crystal & symmetry & functional & static dielectric constant \\
\hline
Be4Zn2Fe3Si3Ag6Se18 & P-1 & ML-r2SCAN and r2SCAN+rVV10 & 10 \\
NbO(SO3)·H2O & P-1 & ML-r2SCAN+U+rVV10 and HSE06 & 9 \\
Sc(NH$_3$)I$_3$ & #2 & ML-r2SCAN and r2SCAN+rVV10 & 7 \\
Cu$_2$SbPO$_7$ & #8 & ML-r2SCAN and HSE06 & 10 \\
CaSi(PaO$_4$)$_2$ & #15 & ML-r2SCAN0 & 17 \\
LiSr$_2$Co$_2$N$_3$ & #15 & ML-r2SCAN and HSE06 & 14 \\
Ni$_3$Fe$_4$(PO$_4$)$_6$ & #2 & ML-r2SCAN+U and HSE06 & 10 \\
MgAl10S16 & R3m & ML-r2SCAN & 11 \\
KRbLuNbSe4 & Cm, No. 8 & ML-HSE06 & 13 \\
MnFe2O4 & Fd-3m & ML-PBEsol+U & 19 \\
Mn13Ni3O31 & I4/m & ML-r2SCAN+U and HSE06 & 13 \\
GaGeH$_3$CO$_3$ & #2 & ML-r2SCAN & 4.9 \\